Output of a DFT surrogate.

We ran ML-r2SCAN on Ga2InAl3Li6O12 in I-4 and found that its estimated gap slope with log volume is -4.01 eV.